Estimated by a model fitted to DFT

At the ML-HSE06 level, Cd on Hf's site next to Sc on Hf's site in monoclinic HfO2 (P21/c) (remark: shallow levels aren't counted) shows a (1+/0) thermodynamic transition level above the valence band edge of 0.34 eV.